Estimated by a model fitted to DFT

{"formula": "cubic Au(110)/trigonal ThCu2P2(0001) stack", "xc": "ML-r²SCAN+rVV10", "remark": "this method failed a lab check: work of separation", "interfacial work of separation [J/m²]": 1.67}